Estimated by a model fitted to DFT

3C-silicon carbide, diffusion of the I$_{Si}$-Va$_{Si}$ complex, charge state 0 / ML-estimated r2SCAN / migration barrier 4.58 eV
rhombohedral lithium tantalate, Ca hopping between interstitial positions, charge state +2 / ML-HSE06 / migration barrier 1.97 eV
zincblende boron nitride, La hopping between interstitial positions, charge state +3 / surrogate HSE06 / migration barrier 2.95 eV
θ-alumina, Cr hopping between interstitial positions, charge state +2 / surrogate r2SCAN / migration barrier 0.77 eV